A fitted model's guesses (not first-principles results):

ML-r2SCAN+rVV10 gives Te-Sn-Si glass (11 at.% Sn and 9 at.% Si, balance Te) (remark: a learned potential made the glass) a density of 5.49 g cm⁻³.
ML-r2SCAN+rVV10 gives a TiN(001)/orthorhombic perovskite-type YAlO3(100) stack (remark: this method failed a lab check) an interfacial cleavage energy of 1.34 J/m².
ML-r²SCAN predicts that β-Ga2O3(010) covered by RhTe2 has a γ_int of 1.60 J/m².
ML-r2SCAN, quasi-harmonic to first order predicts that monoclinic WGa2AlKO8 (P2/c) has a mean linear thermal expansion coefficient at 300 K from r2SCAN of 9.0 10⁻⁶/K.
ML-r2SCAN+rVV10 with HSE06 band edges predicts that a mercury antisite on the aluminum site in tetragonal AlHg2AgS4 (I-42m) (remark: further charges may be stable) has a (1−/0) charge transition level above the VBM of 0.47 eV.
ML-r2SCAN+rVV10 gives monoclinic NbK2CsO4 (C2/c) a bulk modulus K of 35.5 GPa.
ML-r2SCAN+rVV10 gives the (021) face of orthorhombic Mg4O2F6 (Cmmm) an ionisation energy of 6.39 eV.
ML-r²SCAN gives the (100) face of cubic AgNi6Zr12 (Im-3) a work function φ of 3.65 eV.
ML-r2SCAN with HSE06 band edges predicts that a zirconium vacancy in orthorhombic Nb2ZrON4 (Cmc21) (under the most favorable growth conditions for the defect) (remark: further charges may be stable) has a defect formation energy with E_F halfway between the VBM and CBM of 5.69 eV.
ML-r2SCAN+rVV10 with HSE06 band edges gives a Ca(111)/orthorhombic perovskite-type YAlO3(010) stack an E_c − E_F at the interface of 2.85 eV.
ML-HSE06 + spin-orbit coupling gives the AlGaAs (Al content 43.75%)/InGaAs (In content 56.25%) heterojunction, pseudomorphic on GaAs(001) (remark: this method failed a lab check) a valence band lineup (Al0.4375Ga0.5625As measured from In0.5625Ga0.4375As) of -0.45 eV.
ML-r²SCAN gives SiO2 covered by AlW (remark: a learned potential made the glass; this method failed a lab check) a gate electrode EWF of 3.98 eV.
ML-r2SCAN+rVV10, without spin-orbit coupling, over all directions predicts that orthorhombic Mn3Si7Sn4O25 (Pnma) has an effective mass of electrons of 0.50 m₀.
ML-r²SCAN gives the (021) face of orthorhombic Pb2La (Cmcm) a work function φ of 3.77 eV.
ML-r2SCAN with HSE06 band edges predicts that substitutional oxygen on the sulfur site in orthorhombic AlCuSeS (I212121) (under the most favorable growth conditions for the defect) (remark: further charges may be stable) has a defect formation energy with E_F halfway between the VBM and CBM of 1.55 eV.
ML-r2SCAN+rVV10 gives amorphous Si81Hf19 oxide (remark: a learned potential made the glass) an energy of formation ΔE_f of -3.08 eV per atom.